Estimates for ideal, clean interfaces

[estimated r2SCAN+rVV10] CuPd(110) on top of La-terminated X1 oxyorthosilicate-type La₂SiO₅(010) (remark: this method failed a lab check: a work of adhesion's change between two substrates): work of separation (WoS) = 1.2 J/m2
[estimated r2SCAN+rVV10] P63/mmc Ti2GaC(0001) on P4/mmm CoPt(001): work of interfacial separation = 5.5 J/m2
[estimated r2SCAN+rVV10] Ti(0001) on top of thortveitite-type Y₂Si₂O₇(110) (remark: this method failed a lab check: a work of adhesion's change between two substrates): work of separation (WoS) = 1.9 J/m2
[estimated r2SCAN+rVV10] R-3m BaNiF6(10-10) on R-3m SrZrN2(10-14): work of interfacial separation = 2.6 J/m2
[estimated r2SCAN+rVV10] ZnSiAs₂(110) covered by CuInS₂(110): work of interfacial separation = 1.5 J/m2
[estimated r2SCAN+rVV10] BaAu₂O₄(110) covered by VH₂(111) (remark: this method failed a lab check: work of separation): work of interfacial separation = 2 J/m2
[estimated r2SCAN+rVV10] SnO₂(100) covered by RbSmO₂(0001): work of interfacial separation = 0.6 J/m2
[estimated r2SCAN+rVV10] La(111) on GaN(11−20) (wurtzite structure) (remark: this method failed its lab check): work of separation (WoS) = 2.5 J/m2
[estimated r2SCAN+rVV10] Cu(001) on top of ruthenium diboride-type OsB₂(210) (remark: this method has passed no lab check, and failed one on pairs that react): work of separation (WoS) = 3.2 J/m2
[estimated r2SCAN+rVV10] LaSn₃(111) covered by CuAu₃(111): work of interfacial separation = 2 J/m2
[estimated r2SCAN+rVV10] TaSi₂(101̄0) covered by CaAg(001): work of interfacial separation = 2.1 J/m2
[estimated r2SCAN+rVV10] Pt₂Si₃(0001) covered by Ti₂AlN(0001): work of interfacial separation = 4.3 J/m2